Compound	Symmetry	Case	Functional	Remark	Result
Nd2Zr4Al16Ga5Co4	#55	-	ML-r²SCAN	-	Drude plasma energy ħΩ_p 2.26 eV
Ba2ZnSi3NiO10	#4	-	ML-r2SCAN+U	without LO-TO splitting	highest optical phonon frequency at Γ 1046 cm^-1
non-crystalline S93Zr7	-	-	ML-r²SCAN	a learned potential made the glass	static dielectric constant ε0 5.83
KSbO3/LaAlO3 heterojunction, pseudomorphic on AgNbO3(001)	-	-	an ML model of a dielectric-dependent hybrid with spin–orbit coupling	this method failed a lab check	conduction band discontinuity ΔEc (positive if higher in LaAlO3) 3.95 eV
SrMg(CO3)2	Pmc21	Li on Sr's site	ML-DD-RSH-CAM	further charges may be stable	acceptor level (0/-1) above Ev 2.60 eV
Na2Pd3AlGe4	#115	-	ML-r²SCAN	-	predicted band gap 0.00 eV
Sn3HfO	#161	-	ML-r²SCAN	-	enthalpy of formation -0.95 eV/atom
Mg4MnSe5	#12	Se_i	ML-r2SCAN with HSE06 band edges	further charges may be stable	donor level (+1/0) above Ev 0.41 eV
KPbB5O9	P21/c	B vacancy	ML-r2SCAN with HSE06 band edges	further charges may be stable	acceptor level (0/-1) above Ev 2.24 eV
non-crystalline Se25Si44Te31	-	-	ML-r2SCAN+rVV10	a learned potential made the glass	elastic modulus 23.3 GPa
V3Ru2Ga2	#166	(0001) facet	ML-r²SCAN	-	surface energy 1.95 J/m2
amorphous In73Ge27 oxide	-	-	ML-r2SCAN+rVV10	a learned potential made the glass	density 6.26 g/cm3
AgMgAsS3	#198	Si_S	an ML model of the study of a defect (r2SCAN, against HSE06's band edges)	further charges may be stable	E_f(defect) at EF = (EV + EC)/2 for the most favorable chemical potentials 4.47 eV
Fe2WIn	#143	-	ML-r²SCAN	-	bulk elastic modulus 152 GPa
non-crystalline Al0.51Hf0.46Si0.03O1.745	-	-	ML-r2SCAN+rVV10	a learned potential made the glass	elastic modulus 152 GPa
Mg3Zn3Ga8	P-4m2	-	ML-r²SCAN	-	bulk elastic modulus 65 GPa